Properties predicted by machine learning for possibly hypothetical materials.

[ML-DFT-r2SCAN] La12Ba2C13 (space group P-421m): mean linear thermal expansion at 300 K = 8.7 ppm/K